Estimated by a model fitted to DFT

formula, symmetry, case, theory, remark, result
α-Ge, -, substitutional Ga neighboring substitutional Te, ML-HSE06, -, pair binding energy for Ga_Ge^- + Te_Ge^2+ -> (Ga_Ge–Te_Ge)^+ (> 0 is attractive) 0.83 eV
β-SiC, -, Si-site Al neighboring Si-site Ge, estimated HSE06, shallow levels aren't counted, (-/0) acceptor level above the valence band 0.26 eV
β-Si3N4, -, Si-site Sc neighboring Si-site Sn, ML-estimated HSE06, -, pair binding energy for Sc_Si^- + Sn_Si^2- -> (Sc_Si–Sn_Si)^3- (> 0 is attractive) -0.75 eV
rutile SnO2, P42/mnm, Sn-site W neighboring the C interstitial, ML-predicted HSE06, shallow levels aren't counted, (0/+) donor level above the valence band 2.55 eV
cubic Sc2O3, Ia-3, "migration of the C_O–V_O pair, bixbyite, net charge 0", ML-estimated r²SCAN, -, migration barrier 2.34 eV
monoclinic HfO2, P21/c, Na on Hf's site next to Zr on Hf's site, ML-HSE06, shallow levels aren't counted, (0/+) donor level above the valence band 0.63 eV
zinc-blende Si0.5Ge0.5, -, "Ge-site As neighboring Si-site As, an ordered alloy", ML-HSE06, shallow levels aren't counted, (+/2+) double donor level above the valence band 0.52 eV
hexagonal GaN, -, Ga-site Sn neighboring Ga-site Y, ML-predicted HSE06, -, pair binding energy for Sn_Ga^+ + Y_Ga^0 -> (Sn_Ga–Y_Ga)^+ (> 0 is attractive) -0.03 eV